Estimates for ideal, clean interfaces

Formula, Functional, Remark, Ideal work of separation [J m⁻²]
tetragonal ZrSiS (001)/orthorhombic Sb2S3 (100), estimated r²SCAN+rVV10, this method failed a lab check: work of separation, 0.3
hexagonal ThIr5 (11-21)/monoclinic MgV2O6 (001), estimated r²SCAN+rVV10, this method failed a lab check: work of separation, 1.73
Cd (0001) coating on TiAl-terminated Ti3AlN (001), estimated r²SCAN+rVV10, "this method has passed no lab check, and failed one on pairs that react", 1.72
hexagonal Ho (10-10)/cubic Pt (111), estimated r²SCAN+rVV10, -, 5.13
orthorhombic CrSBr (001)/tetragonal BaHI (001), estimated r²SCAN+rVV10, -, 0.22
cubic FeRh (110)/hexagonal Y5Si3 (0001), estimated r²SCAN+rVV10, -, 2.84
P63/mmc Tc(10-10) on P-3m1 Hf2N2S(01-11), estimated r²SCAN+rVV10, this method failed a lab check: work of separation, 2.59
W (110) [Pm-3n]/rhombohedral TlErS2 (0001), estimated r²SCAN+rVV10, this method failed a lab check: work of separation, 1.58